{"formula": "Pd host with S solute at T = 800 K", "xc": "ML-r²SCAN", "segregation free energy at grain boundaries (ΔF_seg) [eV]": -1.04}
{"formula": "TbBO3", "sg": "Pnma", "case": "Ge on B's site, in the growth that favours it most", "xc": "ML-r²SCAN with HSE06 band edges", "remark": "further charges may be stable", "formation energy with the Fermi level at midgap [eV]": 2.49}